Rough figures, taken from calculations and perturbed at random.

With approximate HSE06, the binding energy (positive if they attract) (between neutral defects) for the (As_Ge–H_i) defect complex in Ge-I is about 2.03 eV.
For reference, the approximate HSE06 binding energy (positive if they attract) (between neutral defects) for the (F_O–V_O) defect complex in α-quartz GeO2 (P3121) is about 0.69 eV.
The short answer is that the approximate HSE06 binding energy (positive if they attract) (between neutral defects) for N on S's site next to Se on S's site in 2H-MoS2 (P63/mmc) is 0.00 eV.
Checked the approximate HSE06 binding energy (positive if they attract) (between neutral defects) for Al on Ge's site next to P on Ge's site in diamond-cubic Ge (Fd-3m) and got about 1.55 eV.
With approximate HSE06, the binding energy (positive if they attract) (between neutral defects) for the (Sn_Ga–Sn_Ga) defect complex in beta-Ga2O3 is about -0.6 eV.
The approximate HSE06 result for the binding energy (positive if they attract) (between neutral defects) of the (Mg_Ga–V_Ga) defect complex in cubic GaAs (remark: Mg_Ga–v_Ga(0) can rearrange into a lower defect; the host may rearrange around Mg_Ga–v_Ga(0); Mg_Ga–v_Ga can rearrange into a lower defect; v_Ga can rearrange into a lower defect) is about 0.8 eV.
In this work, the binding energy (positive if they attract) (between neutral defects) for the (Ga_As–Si_As) defect complex in zincblende GaAs (F-43m) at the approximate HSE06 level is about 0.83 eV.
The entry for the (N_S–Se_S) defect complex in 2H-MoS2 records the approximate HSE06 binding energy (positive if they attract) (between neutral defects) as about -0.03 eV.
With the approximate HSE06 functional, the binding energy (positive if they attract) (between neutral defects) for the (F_O–V_Zr) defect complex in ordered Hf0.5Zr0.5O2 (Pc, an ordered alloy) (remark: the host may rearrange around F_O–v_Zr(0); F_O–v_Zr can rearrange into a lower defect; v_Zr(0) can rearrange into a lower defect; the host may rearrange around v_Zr(0); v_Zr can rearrange into a lower defect) works out to 5.1 eV.
Our approximate HSE06 estimate of the binding energy (positive if they attract) (between neutral defects) for the (F_O–Hf_Y) defect complex in cubic Y2O3 is 0.6 eV.
